{"formula": "La3Rh2Pd", "sg": "#123", "xc": "ML-r2SCAN meta-GGA", "lowest plasmon [eV]": 10.5}
{"formula": "Nb4SiAu2", "sg": "#140", "xc": "ML-r2SCAN meta-GGA", "lowest plasmon [eV]": 17.7}
{"formula": "Ca3SnZn2", "sg": "P4/mmm", "xc": "ML-r2SCAN meta-GGA", "lowest plasmon [eV]": 11.5}
{"formula": "MnVSe4", "sg": "#12", "xc": "ML-r2SCAN+rVV10", "lowest plasmon [eV]": 19.6}
{"formula": "Sr2Sc4FeO6", "sg": "#139", "xc": "ML-r2SCAN meta-GGA", "lowest plasmon [eV]": 5.3}
{"formula": "BaScRh2Zn", "sg": "I-4m2", "xc": "ML-r2SCAN meta-GGA", "lowest plasmon [eV]": 9.9}
{"formula": "FeCoGe2", "sg": "#166", "xc": "ML-r2SCAN meta-GGA", "lowest plasmon [eV]": 19.1}
{"formula": "YRh3Ga2", "sg": "#74", "xc": "ML-r2SCAN meta-GGA", "lowest plasmon [eV]": 14.0}
{"formula": "CuNi3Au3", "sg": "#36", "xc": "ML-r2SCAN meta-GGA", "lowest plasmon [eV]": 15.8}
{"formula": "O3Cu2In4", "sg": "#12", "xc": "ML-r2SCAN meta-GGA", "lowest plasmon [eV]": 9.8}
{"formula": "MnRh3", "sg": "#221", "xc": "ML-r2SCAN meta-GGA", "lowest plasmon [eV]": 9.2}
{"formula": "Ba2Pt4MgAs3", "sg": "#115", "xc": "ML-r2SCAN meta-GGA", "lowest plasmon [eV]": 12.6}
{"formula": "Sc3Ni4In4", "sg": "Immm", "xc": "ML-r2SCAN meta-GGA", "lowest plasmon [eV]": 12.8}
{"formula": "CaAu11Si", "sg": "#12", "xc": "ML-r2SCAN meta-GGA", "lowest plasmon [eV]": 10.9}
{"formula": "MgSc2TaN4", "sg": "Cm", "xc": "ML-r2SCAN meta-GGA", "lowest plasmon [eV]": 1.6}
{"formula": "Si14InAu", "sg": "P4/mmm", "xc": "ML-r2SCAN meta-GGA", "lowest plasmon [eV]": 17.1}
{"formula": "AuMg", "sg": "#59", "xc": "ML-r2SCAN meta-GGA", "lowest plasmon [eV]": 9.0}
{"formula": "Ca4Cu7NiSb6As2", "sg": "#74", "xc": "ML-r2SCAN meta-GGA", "lowest plasmon [eV]": 14.6}
{"formula": "La2Co3GaAl4", "sg": "#115", "xc": "ML-r2SCAN meta-GGA", "lowest plasmon [eV]": 13.8}
{"formula": "Ba4Hf3Mn3Sn8Rh2", "sg": "#187", "xc": "ML-r2SCAN meta-GGA", "lowest plasmon [eV]": 12.4}
{"formula": "Sc3HfPt4PbBi3", "sg": "P-43m", "xc": "ML-r2SCAN meta-GGA", "lowest plasmon [eV]": 13.4}
{"formula": "Ba10Co9Sn20Sb6Pt5", "sg": "#156", "xc": "ML-r2SCAN meta-GGA", "lowest plasmon [eV]": 12.3}
{"formula": "Zr7MnAl8Pt7", "sg": "#62", "xc": "ML-r2SCAN meta-GGA", "lowest plasmon [eV]": 17.5}
{"formula": "Cu7Ag", "sg": "#225", "xc": "ML-r2SCAN meta-GGA", "lowest plasmon [eV]": 9.5}